# Values estimated by a neural network (not simulated directly)

[ML-r2SCAN+rVV10] Cs₂₁Sn₈Ir [P4/mmm], (103) facet: vacuum work function = 1.84 eV